PtRhRuTi [#47]; ML-r²SCAN; shear elastic modulus: 148 GPa
interface between Ag(111) and Si-terminated X1 oxyorthosilicate-structured La2SiO5(010); ML-r²SCAN+rVV10 (remark: this method failed a lab check); ideal work of separation (W_sep): 0.6 J/m2
DyP5 [#11]; ML-GW (G0W0 from r²SCAN) (remark: 4f levels left out); predicted bandgap: 0.8 eV
a-MgTaAlOx (Mg:Ta:Al = 68:16:16); ML-r²SCAN with HSE06's shift (remark: a learned potential made the glass; this method failed a lab check); predicted Tauc optical gap: 5.1 eV